YbNiIr2 [Cmcm] by ML-r²SCAN => bulk modulus 185 GPa
Sn₃As₂P₂ [C2/m] by ML-r²SCAN => bulk modulus 47 GPa